Estimates for ideal, clean interfaces

We ran ML-predicted r2SCAN+rVV10 on the tetragonal PdHg (101)/cubic BaF<sub>2</sub> (110) interface (remark: this method failed a lab check: work of separation) and found that its work per unit area to separate the interface into two free surfaces is 0.33 J/m².
When the TaN (10-10) (P-62m)/hexagonal Pt<sub>2</sub>B (10-10) interface is calculated with ML-predicted r2SCAN+rVV10, the work per unit area to separate the interface into two free surfaces is 4.29 J/m².
We ran ML-predicted r2SCAN+rVV10 on the hexagonal Nb<sub>3</sub>Se<sub>4</sub> (10-10)/tetragonal TiH<sub>2</sub> (101) interface and found that its work per unit area to separate the interface into two free surfaces is 1.27 J/m².
When the hexagonal Ru (10-10)/monoclinic ScTaO<sub>4</sub> (110) interface is calculated with ML-predicted r2SCAN+rVV10 (remark: this method failed a lab check: work of separation), the work per unit area to separate the interface into two free surfaces is 1.55 J/m².
When F-43m Li2AgSb(100) on Fm-3m LaP(100) is calculated with ML-predicted r2SCAN+rVV10, the work per unit area to separate the interface into two free surfaces is 1.03 J/m².
When the hexagonal FeSn (10-10)/W (110) (Im-3m) interface is calculated with ML-predicted r2SCAN+rVV10, the work per unit area to separate the interface into two free surfaces is 3.2 J/m².
When the hexagonal Cr<sub>2</sub>AlC (0001)/rhombohedral Ga<sub>2</sub>O<sub>3</sub> (0001) interface is calculated with ML-predicted r2SCAN+rVV10 (remark: this method failed a lab check: work of separation), the work per unit area to separate the interface into two free surfaces is 2.99 J/m².
When Cmcm NbB(010) on Pm-3n Mo3Ge(100) is calculated with ML-predicted r2SCAN+rVV10, the work per unit area to separate the interface into two free surfaces is 4.7 J/m².
We ran ML-predicted r2SCAN+rVV10 on the interface between CuPd (110) and WSi<sub>2</sub> (101) (remark: this method has passed no lab check, and failed one on pairs that react) and found that its reversible work per unit area to separate the interface into two free surfaces is 3.88 J/m².
We ran ML-predicted r2SCAN+rVV10 on the tetragonal Ti<sub>5</sub>Si<sub>4</sub> (001)/cubic MgSe<sub>2</sub> (100) interface (remark: this method failed a lab check: work of separation) and found that its work per unit area to separate the interface into two free surfaces is 2.75 J/m².
When the cubic ScSe (100)/orthorhombic GdGaO<sub>3</sub> (001) interface is calculated with ML-predicted r2SCAN+rVV10 (remark: this method failed a lab check: work of separation), the work per unit area to separate the interface into two free surfaces is 1.63 J/m².
When Cmcm ScSi(111) on F-43m BeSe(110) is calculated with ML-predicted r2SCAN+rVV10 (remark: this method failed a lab check: work of separation), the work per unit area to separate the interface into two free surfaces is 0.9 J/m².
When the cubic CoAl (110)/tetragonal YB<sub>4</sub> (110) interface is calculated with ML-predicted r2SCAN+rVV10, the work per unit area to separate the interface into two free surfaces is 3.66 J/m².
We ran ML-predicted r2SCAN+rVV10 on R-3 Mo3Te4(10-11) on I4/mcm Nb5Si3(100) and found that its work per unit area to separate the interface into two free surfaces is 1.91 J/m².
When the tetragonal Ta<sub>3</sub>B<sub>2</sub> (100)/trigonal MgBe<sub>2</sub>N<sub>2</sub> (0001) interface is calculated with ML-predicted r2SCAN+rVV10 (remark: this method failed a lab check: work of separation), the work per unit area to separate the interface into two free surfaces is 1.48 J/m².
When the interface between Co (0001) and Li<sub>2</sub>O (110) is calculated with ML-predicted r2SCAN+rVV10 (remark: this method failed a lab check: a work of adhesion's change between two substrates), the reversible work per unit area to separate the interface into two free surfaces is 1.31 J/m².
When the tetragonal Sn (100)/tetragonal Ti<sub>2</sub>N (111) interface is calculated with ML-predicted r2SCAN+rVV10, the work per unit area to separate the interface into two free surfaces is 2.56 J/m².
When the cubic Co (100)/tetragonal Pd<sub>4</sub>S (110) interface is calculated with ML-predicted r2SCAN+rVV10, the work per unit area to separate the interface into two free surfaces is 3.5 J/m².
We ran ML-predicted r2SCAN+rVV10 on Pm-3m HoTl(100) on Fd-3m YRh2(111) and found that its work per unit area to separate the interface into two free surfaces is 3.5 J/m².
When the cubic Mo<sub>3</sub>Ga (111)/trigonal SnSe<sub>2</sub> (0001) interface is calculated with ML-predicted r2SCAN+rVV10 (remark: this method failed a lab check: work of separation), the work per unit area to separate the interface into two free surfaces is 3.54 J/m².
We ran ML-predicted r2SCAN+rVV10 on the tetragonal PbTiO<sub>3</sub> (100)/orthorhombic Rb<sub>2</sub>Se<sub>3</sub> (010) interface and found that its work per unit area to separate the interface into two free surfaces is 0.74 J/m².
We ran ML-predicted r2SCAN+rVV10 on P6/mmm LaCu2(10-10) on R-3c Ga2O3(0001) (remark: this method failed a lab check: work of separation) and found that its work per unit area to separate the interface into two free surfaces is 2.81 J/m².
When the cubic PrMg<sub>2</sub> (110)/cubic BN (110) interface is calculated with ML-predicted r2SCAN+rVV10 (remark: this method failed a lab check: work of separation), the work per unit area to separate the interface into two free surfaces is 1.63 J/m².
When the cubic YSb (100)/tetragonal TaO<sub>2</sub> (100) interface is calculated with ML-predicted r2SCAN+rVV10, the work per unit area to separate the interface into two free surfaces is 1.02 J/m².